Surrogate-model predictions

We ran ML-r2SCAN+rVV10 on Pnma PdSi(011) on R-3m RbSmS2(0001) (remark: this method failed a lab check: work of separation) and found that its work of separation is 0.32 J m⁻².

When orthorhombic GeF₂(101) covered by orthorhombic ZrSi(001) is calculated with ML-r2SCAN+rVV10 (remark: this method failed a lab check: work of separation), the work of separation is 1.77 J m⁻².

When tetragonal PdHg(101) covered by tetragonal Ti₂N(110) is calculated with ML-r2SCAN+rVV10, the work of separation is 3.26 J m⁻².

We ran ML-r2SCAN+rVV10 on cubic SrN₂O₆(100) covered by cubic ZnSe(100) and found that its work of separation is 0.33 J m⁻².